Bi2HfNb2O12Sr2 (Pc, No. 7) by ML-G0W0 with spin-orbit coupling -> predicted band gap 3.81 eV